Surrogate-model predictions

## fcc Rh (110)/trigonal PtSe2 (0001) interface
estimated r2SCAN+rVV10 results
work of separation: 1.89 J/m²

## fcc Co (110)/cubic ZrN (100) interface
estimated r2SCAN+rVV10 results
work of separation: 2.68 J/m²

## cubic Mo3Si (100)/tetragonal SrWO4 (001) interface
estimated r2SCAN+rVV10 results
remark: this method failed a lab check: work of separation
work of separation: 1.01 J/m²

## CuPd (110) bonded to OsO2 (101)
estimated r2SCAN+rVV10 results
remark: this method has passed no lab check, and failed one on pairs that react
work of separation: 1.99 J/m²